Properties predicted by machine learning for materials that may not exist.

We ran ML-r2SCAN+SOC on K2PbBr6 in R-3 and found that its spin-splitting strength α in the conduction band is 0.0000 eV Å.
We ran ML-r2SCAN on Sr3Ca6Ag2Rh4 in R-3m and found that its ε″ (interband, 5 eV) is 2.90.
We ran ML-r2SCAN on Al$_2$HgGeF$_{13}$ in P2/m and found that its max. phononic bandgap width is 26 cm^-1.
We ran ML-r2SCAN on Sc$_4$Pt$_2$PbGa in R$\bar{3}$m and found that its free-carrier plasma energy without interband screening is 3.95 eV.